ML-r²SCAN+U and HSE06 gives Tc(NO3)F (C2) a largest shear piezoelectric strain coefficient of 17.6 pC/N.